Estimates, from a fitted model

For each compound: ML-estimated highest phonon frequency [THz]; ML-estimated thermal conductivity [W/(m K)]; ML-estimated melting point [K]
Co$_3$H$_{16}$C$_4$Se$_4$N$_4$ = 93 2.15 601
C2/c SrC2(SO)2 = 50 1.82 805
TmKO$_2$ = 14 5.5 2209
CdPb$_{1.6}$Mg$_{0.4}$O$_2$Cl$_2$ = 17 0.89 1002
Ni0.481Ga1.5084Fe1.0056O4 = 21 6.0 1704
HfNiN$_2$ = 20 11.7 2174
Sn$_{0.1}$SPb$_{0.9}$ = 3.5 1.09 1202
Pr$_2$SnN$_2$O$_{10}$ = 38 1.75 1194
SnGeSe$_4$ (Cmc2$_1$, No. 36) = 9.0 1.28 867
Sb2TeO6 = 24 2.56 1123
K$_3$PrB$_2$O$_6$ = 38 1.51 1452
Tl2PdF4 = 14 0.98 752
Ag$_5$Hf$_2$F$_{13}$ = 16 0.87 875
LiGaCr$_2$O$_8$ = 29 3.20 977
Dy2S7Ir2 = 12 4.51 1744
P0.95Sb1.05O3 = 32 2.61 758
KFeHPO$_5$ = 66 3.26 1037
Mn$_2$CoO$_4$ = 20 5.2 1809
Fe0.2829Co0.6601O = 15 6.4 1775
HfAsPt = 7.1 4.57 1877
F$_2$MgO$_2$ = 29 3.31 749
NaSmSe$_2$ = 5.4 2.39 1669
Bi$_{0.4}$Y$_{1.6}$Te$_3$ = 5.1 0.90 1535
SiP$_3$H$_3$Pd$_6$O$_{17}$ = 66 4.54 1049
LiK$_3$(RuO$_3$)$_2$ = 22 2.19 1132
RbCoTlF$_6$ = 16 1.23 946
SrTi4Pb3O12 = 23 1.91 1520
Rb$_2$SrI$_4$ = 3.7 0.76 850
Sn7Co3 = 7.1 15.2 1098
Zn$_4$O$_3$ = 18 4.16 1515
Ho26Ru8Ge9 = 6.7 1.15 1573
CaO$_4$P$_2$ = 32 3.79 1022